Task: estimate the ML-r²SCAN result for InHfF5 [P21/c] (remark: without LO-TO splitting).
Answer: highest zone-center phonon frequency 615 cm-1

Task: estimate the ML-r2SCAN with HSE06's shift result for a-Ge38S22Si5Te35 (remark: a learned potential made the glass; this method failed a lab check).
Answer: estimated Tauc gap 0.66 eV

Task: estimate the ML-r²SCAN result for the (0001) surface of UY4C [P63/mmc].
Answer: surface energy 0.99 J/m2

Task: estimate the ML-r²SCAN result for Fe2BeB [I4/mmm, no. 139].
Answer: formation energy -0.12 eV/atom

Q: What does ML-r2SCAN+rVV10 give for the cubic ScPt(111)/rock-salt LiI(100) interface (remark: this method failed a lab check)?
A: The work of separation is 0.75 J/m².

Task: estimate the ML-r²SCAN result for C10H12N2O2(100) [C2, no. 5].
Answer: ionization energy 5.09 eV

Q: What does ML-r²SCAN give for non-crystalline Sn-Zn-Ta-O (cation ratio Sn:Zn:Ta = 73:20:7) (remark: a learned potential made the glass)?
A: The static dielectric constant is 15.1.

Q: What does ML-r2SCAN+rVV10 with HSE06 band edges give for Fm-3m Pt(100) on Fm-3m Rb2O(111) (remark: this method failed a lab check)?
A: The electron barrier is 2.03 eV.